Estimates, from a fitted model

For each compound: ML-estimated Vickers hardness H_V [HV]; ML-estimated atomic volume [Å^3]; ML-estimated shear modulus [GPa]; ML-estimated Debye temperature Θ_D [K]; ML-estimated thermal conductivity κ [W/(m K)]
BaIn2SnSe6: 248 29 16 179 0.52
MnSe₆P₃: 174 24 16 190 4.0
Cu₇C₃: 670 11.1 56 375 23
TaCl₂: 245 22 19 193 4.7
Sr₃Gd₃TaCu₃O₁₁: 604 14.3 55 358 1.4
V₅GeB₂: 1785 11.6 160 676 29
Eu₂CoGeO₆ (No. 14): 1108 11.5 70 428 4.3
Ti₀.₈₀₃₆Hf₀.₀₁₆₄Ta₀.₁Si₁.₀₈: 1249 14.7 110 599 22
K₅O₃: 108 21 14 282 2.5
Ti0.4W0.6C: 3036 10.3 220 642 31
Hf₀.₂Si₂Nb₀.₈: 1238 14.8 140 625 23
SrMg(SiO₃)₂: 774 11.6 67 592 4.2
Co₀.₉₃Ni₁.₀₇Zn₁₁: 446 13.8 48 341 41
Ti2Al0.76Sn0.24C: 552 14.0 110 642 30
Ti0.69Al0.31: 614 16.7 58 487 10
CoBi2O4: 299 15.2 26 235 1.9
PrNbS: 384 21 45 264 12
Ce₃Si₀.₄Ge₀.₆C₂: 576 21 40 265 1.7
ZrP₁₂: 562 19.3 33 381 4.4
Al₂Cr: 517 14.3 64 521 13
Cu₂IrW₂: 630 13.9 110 356 34
Yb2MgSi: 269 25 28 230 1.9
Ti₁.₀₀₀₃Mo₀.₀₅₂₇Al₁.₉₃₈Si₀.₀₀₉: 472 16.0 80 597 27
ZrRh3B0.52C0.48: 748 13.4 90 386 8